Surrogate-model predictions

crystal & functional & ideal work of separation (W_sep) [J m⁻²] \\
\hline
cubic PbTiO3(100) with a cubic VFeSb(110) overlayer & surrogate r2SCAN+rVV10 & 1.69 \\